Estimated by a model fitted to DFT

Sc2O3 (Ia-3), Br migration by the interstitial mechanism, bixbyite, charge +3 by estimated DFT-HSE06 => migration barrier 1.87 eV
orthorhombic YF3, Co_i diffusion, q = +2 by ML-estimated DFT-HSE06 => migration barrier 1.63 eV
cubic BAs, cobalt interstitial paired with tantalum on the boron site (Co_i–Ta_B) by ML-DFT-HSE06 (remark: shallow levels aren't counted) => (0/1+) charge transition level above the VBM 1.46 eV
ordered zinc-blende SiGe, Ru_i diffusion, q = +2 by estimated DFT-HSE06 => migration barrier 1.36 eV
HfZrO4 (Pc), Ti on Zr's site next to W on Zr's site, an ordered alloy by ML-predicted DFT-HSE06 => complex binding energy (Ti_Zr^{2-} + W_Zr^{3-} -> (Ti_Zr-W_Zr)^{5-}, positive if bound) -0.54 eV
4H-SiC (P63mc), Mg on Si's site next to Na on C's site by ML-DFT-HSE06 (remark: shallow levels aren't counted) => (2+/3+) charge transition level below the CBM 3.02 eV
cubic C (Fd-3m, no. 227), nickel interstitial paired with a nitrogen interstitial (Ni_i–N_i) by ML-predicted DFT-HSE06 => complex binding energy (N_i^{0} + Ni_i^{0} -> (N_i-Ni_i)^{0}, positive if bound) 2.44 eV
m-ZrO2, phosphorus on the oxygen site paired with hafnium on the zirconium site (P_O–Hf_Zr) by ML-predicted DFT-HSE06 => complex binding energy (Hf_Zr^{0} + P_O^{2+} -> (Hf_Zr-P_O)^{2+}, positive if bound) 0.06 eV